These notes report only estimates from a machine-learned model of what the named methods would give, not calculations or measurements. Some random noise has been added.

The binding energy (positive if they attract) (between neutral defects) for a pair made of an iron interstitial and a gold atom occupying a silicon lattice site (Fe_i–Au_Si) in zincblende Si0.5Ge0.5 (No. 216, atomically ordered alloy), according to surrogate hybrid DFT (HSE06), is 1.54 eV.
Based on surrogate hybrid DFT (HSE06), the binding energy (positive if they attract) (between neutral defects) for a complex of a substitutional N impurity at the Ge site and a substitutional Mg impurity at the Si site in zinc blende Si0.5Ge0.5 (alloy in an ordered configuration) is estimated at 2.38 eV.
The surrogate hybrid DFT (HSE06) number for the binding energy E_b (neutral defects, positive = bound) of the Cl_i–H_i complex in 3C-SiC is 3.3 eV.
The table lists the surrogate hybrid DFT (HSE06) interstitial trapping energy for the Pd_i defect trapped by a dopant-vacancy complex of composition C4V in diamond cubic silicon (Fd-3m, #227) (remark: all defects neutral) as about 1.9 eV.
Here the binding energy of the added interstitial for the defect in diamond cubic elemental silicon (Fd-3m, cubic) made by adding F at an interstitial site to a single Al2V defect (remark: all defects neutral) is given by surrogate hybrid DFT (HSE06) as about 3.3 eV.
Surrogate DFT (r2SCAN) puts the dopant segregation energy for the Zr_i defect at the Si(111) face beneath a layer of Ni3Ge (remark: an idealized interface) at -1.7 eV.
For the interface between Mo(110) and rock salt-type ZrN(110) containing C at 0.17 monolayer coverage (remark: not checked against measurements), the surrogate DFT (r2SCAN) interfacial work of separation (both surfaces relaxed, impurity retained by the one that binds it more strongly) is 2.9 J m-2.
The surrogate DFT (r2SCAN) number for the interface segregation energy (referenced to the dopant inside the semiconductor, negative if the best interface site attracts it) of the Ga-on-Si substitution at the interface that Si(100) forms with NbRh3 (remark: an idealized interface) is about -0.9 eV.
The entry for a pair made of a Na interstitial and the Ge vacancy in zinc blende Si0.5Ge0.5 (an ordered alloy) records the surrogate hybrid DFT (HSE06) E_b (positive if bound) for neutral pair from neutral constituents as 1.3 eV.
For the Mn_i–Cr_Ge center in diamond-cubic germanium, the binding energy (neutral pair from neutral constituents, positive = bound) at the surrogate hybrid DFT (HSE06) level of theory is 2.7 eV.
For a system consisting of O_C-As_C in cubic diamond (carbon), the surrogate hybrid DFT (HSE06) binding energy (positive if bound) for neutral defects is 2.2 eV.
When Ru(0001) on Fe2P-type Pd2Si(11-21) with B impurities at 1.9e14 cm⁻² where the two meet (remark: this method has passed no lab check, and failed one on pairs that react) is treated with surrogate r2SCAN+rVV10, the relaxed separation energy per unit area is about 4.3 J m-2.
Method: surrogate DFT (r2SCAN); property: relaxed work of separation (impurity left on the energetically preferred surface); structure: the Cu(001)/Fe2P-type Pd2Si(11-21) boundary decorated with 0.19 ML of F (remark: not checked against measurements); value: 1.5 J m-2.
Here the complex binding energy (energy released on pairing) for neutral pair from neutral constituents for S on O's site next to interstitial Li in rhombohedral LaAlO3 (R-3c) is given by surrogate hybrid DFT (HSE06) as -0.15 eV.
Next is anti-CdI2-type Nb2C(0001) covered first with O at 10.6 atoms per nm² and then with W(110) (remark: not checked against measurements), where surrogate DFT (r2SCAN) puts the work of separation at 1.6 J m-2.
Here the binding energy (positive if they attract) (between neutral defects) for a pair made of a substitutional Ti dopant and a vanadium interstitial in α-Ge is given by surrogate hybrid DFT (HSE06) as about 1.69 eV.
